Estimates, from a fitted model

# ML-estimated bulk modulus [GPa]; ML-estimated formation enthalpy per atom [eV/atom]; ML-estimated thermal conductivity [W/m·K]; ML-estimated melting point [K]
Al3Fe20B6 184 -0.21 14.5 1600
Nd6TiV2Ni3O19 160 -3.0 1.81 1900
SiOs4P12 190 -0.54 9.3 1700
DyGa2.33Al0.67 77 -0.56 26.6 1300
SrLaSi4N7 168 -1.5 4.65 2200
Mn2FeHS6 43.2 -0.59 2.41 960
BeP2 85 -0.44 37.9 1600
AsBrF8 10.8 -1.6 1.12 290
Zn(CP)2 33.6 0.36 5.6 760
Ir0.02C0.98 218 0.06 279 2100
La7CrMo3O21 107 -3.1 2.31 1900
Mn0.15Co0.85S0.89 103 -0.56 4.63 1300
Pr4Eu2FeS9 66 -2.2 1.03 1800
CeNb2 88 -0.02 11.5 1600
Lu0.51Ca0.49ZnO3 (Pnma) 138 -2.4 2.72 1700
NaCe2ErO6 113 -3.5 3.09 2100
Mg0.98Fe0.02CO3 115 -2.3 7.9 1300
PrSe0.2Te0.8Cl 59 -2.2 1.02 1500
Pb3MgNb2S9 (Pm-3m) 48.5 -0.9 0.74 1200
CoAlCu2 (Fm-3m) 154 -0.21 63 1300
Na3Yb2As3 42.8 -1.0 2.14 1400
Ge0.14Ta3.86 206 -0.07 21.4 2800
CsEuMg4As4 34.5 -1.0 2.36 1600
Y2AlCu2 75 -0.37 15.7 1200